Estimates from a network trained on simulations (not calculations)

[ML-r2SCAN+rVV10 with HSE06 band edges] GaS monolayer contacted by Ru(0001) (remark: this method failed a lab check): n-type SBH = 0.82 eV
[ML-r2SCAN meta-GGA] In2Si5Ir22Au17 (P21): modulus of rigidity (G) = 54 GPa
[ML-r2SCAN meta-GGA] CaAl2SiS6 (P4/ncc): r2SCAN-BTE orientationally averaged lattice thermal conductivity at room temperature in the isotopically pure limit = 1.73 W/(m K)
[ML-r2SCAN+U] Sr2GeO4 (I41/amd): predicted bandgap energy = 4.16 eV
[ML-r2SCAN+rVV10] BaNiTe2 (P4/nmm): modulus of rigidity (G) = 18.1 GPa
[ML-HSE06 hybrid DFT] beta-BaZrF6, (201) surface, from the bulk band edges: E_vac − E_VBM = 10.39 eV
[ML-r2SCAN+rVV10] amorphous In71W16Sn13 oxide (remark: a learned potential made the glass): E-modulus = 98 GPa
[ML-r2SCAN meta-GGA] FeCrNb2O8 (Cmm2), (010) surface: E_surf = 0.85 J/m2
[ML-r2SCAN+U on a learned potential's paths] Ca2HfSbO6 (P21/m), Ca vacancy migration, ion charge: 2, path: the easiest: activation energy for migration = 2.34 eV
[ML-r2SCAN+U] K4TeO4 (P-1): hole effective mass m_p* = 10.0 m_0
[ML-HSE06 hybrid DFT] CuCaGeCl4 (I-4), substitutional Cr on the Cu site (Cr_{Cu}) (remark: further charges may be stable): (+/0) charge transition level above the VBM = 1.50 eV
[ML-r2SCAN+U and PBEsol+U] Zn2NiMoF12 (C2221): static relative permittivity = 7.5
[ML-r2SCAN+rVV10 with HSE06 band edges] X2 oxyorthosilicate-structured Y2SiO5(−111)–Na(110) interface: n-type SBH = 1.71 eV
[ML-r2SCAN+D3] a-As0.38Se0.27Si0.26Te0.09 (remark: a learned potential made the glass): predicted E_g excluding tail states = 1.63 eV
[ML-r2SCAN+rVV10 with HSE06 band edges] HfO2(111) (baddeleyite type)–Pd(001) interface: n-type SBH = 2.40 eV
[ML-HSE06 hybrid DFT] Hf3Zn2CuInSn2 (P21): predicted bandgap energy = 0.00 eV